Values estimated by a neural network for known or invented materials:

With ML-r²SCAN, quasi-harmonic to first order, we obtain for Ta$_{32}$Te$_5$Se$_{35}$ in I4/m an average linear CTE at 300 K (r2SCAN) of 8.2 ppm/K. With ML-r²SCAN, quasi-harmonic to first order, we obtain for rocksaline MgWN$_2$ an average linear CTE at 300 K (r2SCAN) of 5.2 ppm/K.